# Output of a DFT surrogate for real and hypothetical materials

1. I41/amd YSi2(001) on P63/mmc Nb4AlC3(0001): ML-r²SCAN+rVV10 (remark: this method failed a lab check) W_sep 3.85 J/m^2
2. arsenic telluride (100) (C2/m)/copper(100) (Fm-3m), fit 4: ML-r²SCAN+rVV10 (remark: this method failed a lab check) W_sep 1.32 J/m^2
3. tin monosulfide (100) (Pnma)/barium zinc oxysulfide (010) (Cmcm): ML-r²SCAN+rVV10 (remark: this method failed a lab check) W_sep 0.36 J/m^2
4. titanium diselenide (0001) (P-3m1)/selenium dioxide (100) (P4_2/mbc): ML-r²SCAN+rVV10 (remark: this method failed a lab check) W_sep 0.16 J/m^2